Formula; Space group; Case; Functional; Remark; Result
PuH2CAs2O6; C2/m; -; ML-r²SCAN; -; m_h* 3.8 m_0
Hg0.375Zn0.625Te/MgTe interface, pseudomorphic on In0.25Al0.75Sb(001); -; -; ML-HSE06 + SOC; this method failed a lab check; VBM of Hg0.375Zn0.625Te relative to MgTe 0.92 eV
Ac4CeN5; I4; -; ML-r²SCAN; -; plasma frequency 1.99 eV
C-ended tungsten carbide-type WC(0001)/Cr(110) interface; -; -; ML-r2SCAN+rVV10; this method failed a lab check; work of interfacial separation per unit area 6.59 J m⁻²
AlBaO3; R-3m; -; ML-r2SCAN+U and HSE06; -; high-frequency dielectric constant ε_∞ 3.70
(HfO2)0.693(Y2O3)0.209(Al2O3)0.052(Ta2O5)0.046 glass; -; -; ML-r2SCAN+rVV10; a learned potential made the glass; ΔE_form -3.71 eV per atom
Br4CdCsTl; P-3m1; -; ML-r²SCAN; -; r2SCAN electronic dielectric constant 3.37
LaSeF(10-10) [P63/mmc] on a Si(100) [Fd-3m] substrate, lattice match 2; -; -; ML-r2SCAN+rVV10; this method failed a lab check; interface separation energy 0.91 J m⁻²
AuIn4Ir2Pd; P2/m; -; ML-r2SCAN+rVV10; -; ΔE_f -0.27 eV per atom
AsCsIn4NSb; Pmmn; -; ML-GGA-PBEsol; -; ρ(300 K) 61 μΩ·cm
AlGeTe3; R-3; -; ML-r²SCAN; -; electron effective mass 0.34 m_0
film of YZn(100) [Pm-3m] on Ca4P2O(001) [I4/mmm]; -; -; ML-r2SCAN+rVV10 with HSE06 band edges; this method failed a lab check; Schottky barrier Φ_n 0.29 eV
Sr4Zr3TiO12; I4mm; Sr migration by the interstitial mechanism, charge: 2, path: the easiest; ML-r2SCAN on a learned potential's paths; -; E_mig 0.65 eV
K2Nb3O11V(010) surface; P1; from the bulk band edges; ML-HSE; -; valence band maximum below the vacuum level 7.61 eV
Ba3Ca2Ge2N6; P-1; (10-2) surface, from the bulk band edges; ML-HSE; -; valence band maximum below the vacuum level 2.55 eV
CoCrH2O4; P-3m1; -; ML-HSE; -; high-frequency dielectric constant ε_∞ 4.39